{"formula": "O4 Y2 Zn1", "sg": "Imm2", "xc": "ML-r²SCANh", "static dielectric constant": 14.2}